Task: estimate the ML-DFT (r2SCAN) result for Sn2 Sr3 Ti7 (R-3m).
Answer: plasma frequency 1.49 eV

Task: estimate the ML-DFT (r2SCAN) result for Al1 Ni3 (P-6m2).
Answer: plasma frequency 4.46 eV

Task: estimate the ML-DFT (r2SCAN) result for S4 Y5 Zn1 (I4/m).
Answer: plasma frequency 2.82 eV

Task: estimate the ML-DFT (r2SCAN) result for Ir1 O16 Ru7 (Immm).
Answer: plasma frequency 2.52 eV

Task: estimate the ML-DFT (r2SCAN) result for HfCo4Sn (F-43m).
Answer: plasma frequency 2.59 eV

Q: What does ML-DFT (r2SCAN) give for SrZrPt2 (P4/mmm)?
A: The plasma frequency is 4.72 eV.

Q: What does ML-DFT (r2SCAN) give for C5 Mo1 Ti4 (R-3m)?
A: The plasma frequency is 3.66 eV.

Q: What does ML-DFT (r2SCAN) give for Cd1 Ga1 Zn4 (F-43m)?
A: The plasma frequency is 9.11 eV.